* melt-quenched amorphous SiO$_{2}$-HfO$_{2}$ (42 mol% HfO$_{2}$, balance SiO$_{2}$): ML-r²SCAN with HSE06's shift (remark: a learned potential made the glass; this method failed a lab check) refractive index at 633 nm 1.704
* Pt(111) on top of InF$_{3}$(01$\bar{1}$2): ML-r²SCAN+rVV10 interface dipole -1.04 eV
* YReGa$_{4}$ (No. 140): ML-r2SCAN maximum spin moment within an atomic sphere 0.43 μB
* ordered Sr$_{0.0625}$Ba$_{0.9375}$ (No. 123): ML-r2SCAN ε$_{2}$ at 0.5 eV excluding the intraband (Drude) term 44.6
* Cu$_{5}$Au$_{4}$Li (No. 123): ML-r2SCAN total DOS at the Fermi energy 0.267 per eV per atom
* Hg0.4375Cd0.5625S/In0.625Al0.1875Ga0.1875As0.875Sb0.125 on InP(001): ML-HSE06 + spin-orbit coupling estimated bandgap of In$_{0.625}$Al$_{0.1875}$Ga$_{0.1875}$As$_{0.875}$Sb$_{0.125}$ 0.66 eV
* RuAl(111) contact on Sr$_{2}$NBr(10$\bar{1}$1), fit 2: ML-r²SCAN+rVV10 with HSE06 band edges (remark: this method failed a lab check) Schottky barrier to the valence band 1.49 eV
* ZnIn$_{2}$NiB$_{3}$F$_{3}$ (No. 225): ML-r²SCAN+U valence-band density-of-states effective mass 2.94 m₀